Compound; Symmetry; Case; Method; Result
strontium ruthenium sulfide (SrRu2S2); I4/mmm, No. 139; (001) surface plane; ML-r2SCAN; adsorption energy of H2O by r2SCAN -0.8 eV
magnesium manganese telluride (MgMnTe2); I-42d, No. 122; -; ML-HSE06; predicted band gap 3.1 eV